compound & space group & theory & energy of cohesion [eV atom⁻¹] \\
\hline
Rh2SnTe & Cmce & ML-r2SCAN & 4.5 \\
Ta2WO8 & Cmmm & ML-r2SCAN & 7.0 \\
MnNiP2 & Pmc21 & ML-r2SCAN & 4.2 \\
MoCoGa & I4mm & ML-r2SCAN & 4.4 \\